Estimates for ideal, clean interfaces

ML-predicted r2SCAN+rVV10 gives a Li (110) [Im-3m]/Rh2P (100) [Fm-3m] stack a work of separation (WoS) of 3.1 J/m2.

ML-predicted r2SCAN+rVV10 predicts that the Rh (001)/TiO2-terminated SrTiO3 (001) interface (remark: this method failed a lab check: a work of adhesion's change between two substrates) has an interfacial cleavage energy of 1.7 J/m2.

ML-predicted r2SCAN+rVV10 predicts that a TiSi2 (021) [Cmcm]/GdScO3 (100) [Pnma] stack (remark: this method failed a lab check: work of separation) has a work of separation (WoS) of 1.4 J/m2.

ML-predicted r2SCAN+rVV10 predicts that a Zn2SnO4 (101) [Imma] [spinel (111)]/HfS2 (0001) [P-3m1] stack has a work of separation (WoS) of 0.5 J/m2.

ML-predicted r2SCAN+rVV10 gives a TiAlN2 (001) [P4/mmm] [rock salt (100)]/Fe3O4 (100) [Fd-3m] stack a work of separation (WoS) of 3.7 J/m2.

ML-predicted r2SCAN+rVV10 predicts that the TiN (001)/ZnTiO3 (0001) interface (remark: this method failed a lab check: a work of adhesion's change between two substrates) has an interfacial cleavage energy of 1 J/m2.

ML-predicted r2SCAN+rVV10 predicts that a RuO2 (100) [P4_2/mnm]/CuInS2 (110) [I-42d] stack (remark: this method failed a lab check: work of separation) has a work of separation (WoS) of 0.9 J/m2.

ML-predicted r2SCAN+rVV10 gives a Ti6O (10-10) [P-31c]/Rb2PtC2 (11-20) [P-3m1] stack (remark: this method failed a lab check: work of separation) a work of separation (WoS) of 1.7 J/m2.